Estimated by a model fitted to DFT

Sr3Ti2O7(001) [I4/mmm] with a HfMo2(100) [Fd-3m] overlayer by surrogate r2SCAN+rVV10 (remark: this method failed a lab check: work of separation) → work of separation 2.4 J/m²
MnPt(110) [P4/mmm] with a NiSi(001) [Pnma] overlayer by surrogate r2SCAN+rVV10 → work of separation 3.4 J/m²
TiAl(101) on CdF2(111) (fluorite structure) by surrogate r2SCAN+rVV10 (remark: this method failed a lab check: a work of adhesion's change between two substrates) → work of separation 1.9 J/m²
CuS2(100) [Pa-3] with a NiAl(110) [Pm-3m] overlayer by surrogate r2SCAN+rVV10 → work of separation 1.3 J/m²
Ni3P(110) [I-4] with a LiZn(100) [Fd-3m] overlayer by surrogate r2SCAN+rVV10 → work of separation 2.6 J/m²
Pb(111) on NaTaO3(001) (orthorhombic perovskite structure) by surrogate r2SCAN+rVV10 (remark: this method failed a lab check: a work of adhesion's change between two substrates) → work of separation 0.4 J/m²
Rh(111)–SnO2-terminated cubic perovskite-structured BaSnO3(001) interface by surrogate r2SCAN+rVV10 (remark: this method failed a lab check: a work of adhesion's change between two substrates) → work of separation 2 J/m²
Fm-3m Co2FeAl(111) on Cmcm La3TaO7(110) by surrogate r2SCAN+rVV10 (remark: this method failed a lab check: work of separation) → work of separation 1.9 J/m²
P42/mnm RuO2(100) on Pnma Cr3C2(101) by surrogate r2SCAN+rVV10 → work of separation 3.5 J/m²
MgBr2(0001) [P-3m1] with an Yb(111) [Fm-3m] overlayer by surrogate r2SCAN+rVV10 (remark: this method failed a lab check: work of separation) → work of separation 0.4 J/m²
GdGaO3(100) [Pnma] with an YTaO4(001) [P2/c] overlayer by surrogate r2SCAN+rVV10 → work of separation 2 J/m²
CaI2(0001) [P-3m1] with a CaAl4O7(110) [C2/c] overlayer by surrogate r2SCAN+rVV10 → work of separation 0.3 J/m²
GaBO3(10-11) [R-3c] with a Li2ZrF6(10-10) [P-31m] overlayer by surrogate r2SCAN+rVV10 → work of separation 0.7 J/m²
TmIn3(100) [Pm-3m] with a Cu(100) [Fm-3m] overlayer by surrogate r2SCAN+rVV10 → work of separation 2.5 J/m²
RbI(100) [Fm-3m] with a Bi2Ir2O7(100) [Fd-3m] overlayer by surrogate r2SCAN+rVV10 (remark: this method failed a lab check: work of separation) → work of separation 0.4 J/m²
Fm-3m ZrN(100) on R3m NiS(11-20) by surrogate r2SCAN+rVV10 → work of separation 2.2 J/m²
P-3m1 Ag2F(01-11) on Fm-3m InTe(110) by surrogate r2SCAN+rVV10 → work of separation 1.1 J/m²
MoP(10-11) [P-6m2] with a La2BiO2(101) [I4/mmm] overlayer by surrogate r2SCAN+rVV10 → work of separation 1.7 J/m²
Ce(111)–Sn-terminated 211 MAX-structured Ti2SnC(0001) interface by surrogate r2SCAN+rVV10 (remark: this method has passed no lab check, and failed one on pairs that react) → work of separation 2.8 J/m²
Sr2Nb5O9(001) [P4/mmm] with a Hf2Te(001) [C2/m] overlayer by surrogate r2SCAN+rVV10 → work of separation 1.1 J/m²
Hf2Ge(211) [I4/mcm] with a Mg(10-10) [P6_3/mmc] overlayer by surrogate r2SCAN+rVV10 → work of separation 2.1 J/m²
Pm-3m Ti3AlC(100) on P63/mmc Ti3Al(10-10) by surrogate r2SCAN+rVV10 → work of separation 3.9 J/m²
Ca3VN3(100) [Cmcm] with a HfO2(010) [Pbca] overlayer by surrogate r2SCAN+rVV10 → work of separation 1.3 J/m²
Fm-3m ScB12(111) on P63/mmc K3Sb(0001) by surrogate r2SCAN+rVV10 (remark: this method failed a lab check: work of separation) → work of separation 1.1 J/m²